{"formula": "In3GaAgPd2Rh3", "sg": "C222", "xc": "ML-DFT-r2SCAN", "total solar absorptance of an opaque surface [%]": 41.4}
{"formula": "tetragonal Ni₄AlZn₅", "sg": "#123", "xc": "ML-DFT-r2SCAN", "total solar absorptance of an opaque surface [%]": 35.3}
{"formula": "tetragonal SrFe₁₂", "sg": "#139", "xc": "ML-DFT-r2SCAN", "total solar absorptance of an opaque surface [%]": 39.5}
{"formula": "monoclinic Sr₅CuBi₄", "sg": "#12", "xc": "ML-r2SCAN+rVV10", "total solar absorptance of an opaque surface [%]": 63.3}
{"formula": "tetragonal Ag₂Au₃", "sg": "#139", "xc": "ML-DFT-r2SCAN", "total solar absorptance of an opaque surface [%]": 16.5}
{"formula": "monoclinic TaNi₃Ge₂Te₆Ir₃", "sg": "#6", "xc": "ML-r2SCAN+rVV10", "total solar absorptance of an opaque surface [%]": 51.2}
{"formula": "trigonal Rh₄OsPt₇", "sg": "#164", "xc": "ML-DFT-r2SCAN", "total solar absorptance of an opaque surface [%]": 18.1}
{"formula": "tetragonal Ca₂Mg₃Cu₄Al", "sg": "#115", "xc": "ML-DFT-r2SCAN", "total solar absorptance of an opaque surface [%]": 19.2}
{"formula": "orthorhombic Sr₂Ca₂In₈Co₃Pt", "sg": "#62", "xc": "ML-DFT-r2SCAN", "total solar absorptance of an opaque surface [%]": 42.8}
{"formula": "LuSiAl2", "sg": "Cmcm", "xc": "ML-DFT-r2SCAN", "total solar absorptance of an opaque surface [%]": 38.1}
{"formula": "V6AuGa", "sg": "Pm-3", "xc": "ML-DFT-r2SCAN", "total solar absorptance of an opaque surface [%]": 38.7}
{"formula": "orthorhombic Cu(O₂)F", "sg": "#20", "xc": "ML-r2SCAN+rVV10", "total solar absorptance of an opaque surface [%]": 49.0}
{"formula": "Li3In4", "sg": "P63/m", "xc": "ML-DFT-r2SCAN", "total solar absorptance of an opaque surface [%]": 24.6}
{"formula": "LiEuCoH6", "sg": "F-43m", "xc": "ML-DFT-r2SCAN", "total solar absorptance of an opaque surface [%]": 81.9}
{"formula": "tetragonal MnFe₆Co₃Ni₈", "sg": "#139", "xc": "ML-DFT-r2SCAN", "total solar absorptance of an opaque surface [%]": 34.6}
{"formula": "Ca2Ga3Fe11CuP3", "sg": "I4/mmm", "xc": "ML-DFT-r2SCAN", "total solar absorptance of an opaque surface [%]": 43.6}